ML-r2SCAN+rVV10 gives Na2Zr3MnAg6Te11 (P-1) (calculated at 300 K) a heat-capacity-weighted anharmonic linewidth-to-frequency ratio in percent of 7.3.
ML-r2SCAN+rVV10 predicts that Sr3Cd3Te3PSe4 (Cmm2) (calculated at 300 K) has a heat-capacity-weighted anharmonic linewidth-to-frequency ratio in percent of 3.9.